compound	symmetry	theory	electronic contribution to the dielectric constant
tetragonal Ca₄SbAsS	I4mm	ML-HSE	7.26